formula, space group, functional, formation energy from the elements [eV atom⁻¹]
TiCu6Zn, C2/m, ML-r2SCAN meta-GGA, -0.1